Properties predicted by machine learning for real and hypothetical materials.

Mg7Ga5 (I4/m) / ML-HSE06 / estimated band gap Eg 0.0 eV